# Predictions of a model fitted to DFT for materials that may not exist (not simulated directly)

Calculations on the (101) surface plane of tetragonal Li3 S4 Sb1 (space group P4̄2₁c, tetragonal) (from the bulk band edges) with ML-r²SCAN yield an ionization potential of 6.09 eV.

With ML-r2SCAN+rVV10, we obtain for the (010) surface plane of orthorhombic Ba1 Ir1 La2 Pd1 Pt1 (space group Cmcm, orthorhombic) a work function of 2.01 eV.

With ML-r2SCAN+U, we obtain for tetragonal O9 Rb2 V4 (space group P4₂/m, tetragonal) (300 K) an isotopically pure lattice thermal conductivity of 1.52 W/(m K).

Calculations on rhombohedral Au2 Ba2 P3 (space group R32, rhombohedral) with ML-r2SCAN+rVV10 yield an estimated band gap of 0.00 eV.

With ML-DD-RSH-CAM, we obtain for Mg substituting for Ca in triclinic Be1 Bi16 Ca7 S48 Zr8 (space group P1, triclinic) (remark: further charges may be stable) a transition level above valence band (0/-1) of 2.14 eV.

With ML-r²SCAN, we obtain for cubic Ga3 Gd3 O12 P2 (space group Ia3̄d, cubic) an electronic permittivity by r2SCAN of 4.20.

Calculations on YB₁₂ in contact with Ge(110) with ML-r2SCAN with HSE06 band edges (remark: this method failed a lab check) yield an electron barrier of 0.47 eV.

With ML-r2SCAN+rVV10, we obtain for monoclinic Br3 Cl2 H10 O10 Yb5 (space group P2₁/m, monoclinic) an estimated band gap of 0.32 eV.

Calculations on tetragonal Be4 Co34 Gd4 Hf1 Ni1 (space group P4̄m2, tetragonal) with ML-r²SCAN yield a bulk modulus of 157 GPa.

Calculations on monoclinic Mn3 Se4 Sn2 Sr9 Te10 (space group Pm, monoclinic) with ML-r2SCAN and r2SCAN+rVV10 yield a static dielectric constant of 15.0.

Calculations on tetragonal In1 Nd2 Pt6 Zn9 (space group P4/mmm, tetragonal) with ML-HSE06 (remark: 4f levels left out) yield an estimated band gap of 0.00 eV.

Calculations on tetragonal Ba3 O7 Zr2 (space group I4/mmm, tetragonal) with ML-r²SCAN yield a shear modulus of 70 GPa.

With ML-r²SCAN, we obtain for NbV deposited on a-Al₂O₃ (remark: a learned potential made the glass) a unrelaxed work of separation of 2.97 J/m².

Calculations on tetragonal Cd1 F8 K1 Sr1 Y1 (space group I4̄m2, tetragonal) with ML-HSE06 yield an estimated band gap of 7.32 eV.

With ML-RPBE, we obtain for the (112̄0) surface plane of hexagonal Be1 La1 Si1 (space group P6₃/mmc, hexagonal) an adsorption energy of Cl by RPBE of -2.50 eV.

With ML-r²SCAN, we obtain for orthorhombic N3 W1 Y3 (space group Cmcm, orthorhombic) a shear modulus of 106 GPa.

With ML-r2SCAN+rVV10 with HSE06 band edges, we obtain for the cubic GaAs(100)/monoclinic HgCdO₂(111̄) heterojunction a valence offset (film less substrate) of 1.76 eV.

Calculations on Cl substituting for N in orthorhombic N4 Ta1 Y1 Zr1 (space group Pnma, orthorhombic) with an ML model of the study of a defect (r2SCAN, against HSE06's band edges, with one trapped carrier's self-interaction removed) (remark: further charges may be stable) yield a defect's formation energy in mid-gap, under the growth that favours it of 1.01 eV.

With an ML model of the study of a defect (r2SCAN, against HSE06's band edges), we obtain for C on O's site in BiWSbO6 (space group Pca21) (remark: further charges may be stable) a defect's formation energy in mid-gap, under the growth that favours it of 3.95 eV.

Calculations on Mo substituting for vanadium in orthorhombic Cu2 K1 S4 V1 (space group Ama2, orthorhombic) with ML-r2SCAN with HSE06 band edges (remark: further charges may be stable) yield a transition level above valence band (+1/0) of 1.27 eV.

Calculations on trigonal Cs1 Se2 Te1 V3 (space group P3c1, trigonal) with ML-r2SCAN+rVV10 yield a bulk modulus of 33.6 GPa.

Calculations on the SrSnO₃/KTaO₃ heterojunction on a (001) La₀.₅Y₀.₅ScO₃ substrate with an ML model of a dielectric-dependent hybrid+SOC (remark: this method failed a lab check) yield an electron barrier from the first layer into the second of -0.25 eV.

Calculations on ScNi₂Ga in contact with GaN(101̄0) with ML-r2SCAN with HSE06 band edges (remark: this method failed a lab check) yield an electron barrier of 0.81 eV.

With ML-r²SCAN, we obtain for the (001) surface plane of tetragonal La6 Mg1 Sn1 (space group P4/mmm, tetragonal) a work function of 2.91 eV.

Calculations on In substituting for Ge in rhombohedral Ge1 Te1 (space group R3m, rhombohedral) with ML-HSE06 (remark: further charges may be stable) yield a transition level above valence band (0/-1) of 0.08 eV.

Calculations on the (103̄) surface plane of monoclinic C3 Ti1 V2 (space group P2₁/m, monoclinic) with ML-r²SCAN yield a surface energy of 1.47 J/m².

With ML-r2SCAN+rVV10 with HSE06 band edges, we obtain for a hexagonal ScB₂(0001)/cubic Cs₂GeF₆(111) Schottky contact (remark: this method failed a lab check) an electron barrier of 1.00 eV.

With ML-r²SCAN, we obtain for a neutral Co monovacancy in orthorhombic Co2 Ga3 Zr1 (space group Cmcm, orthorhombic) (Co-rich) a formation energy of 0.62 eV.

Calculations on the Ir(110)/1L h-BN contact with ML-r2SCAN+rVV10 with HSE06 band edges (remark: this method failed a lab check) yield an electron barrier of 2.42 eV.

With ML-r²SCAN, we obtain for crystalline Tc deposited on a-Al₂O₃, with 7 interfacial O atoms per nm² (remark: a learned potential made the glass; this method failed a lab check) an effective work function of 5.49 eV.

Calculations on Li on Ga's site in SrGa2O4 (space group P21/c) with ML-HSE06 (remark: further charges may be stable) yield a transition level above valence band (0/-1) of 1.50 eV.

Calculations on Os in contact with InGaAs₂(001) with ML-r²SCAN yield an interface energy of 1.84 J/m².